Predictions of a model fitted to DFT for materials that may not exist (not simulated directly)

| Compound | Space group | Method | Static dielectric constant ε_0 |
|---|---|---|---|
| Li3LaN2 | P42/mnm | ML-r2SCAN | 21.2 |